Compound & Symmetry & Functional & Total infrared intensity [km/mol] \\
\hline
SmLu$_{2}$O$_{4}$Br & P4/mmm & ML-r2SCAN & 5630 \\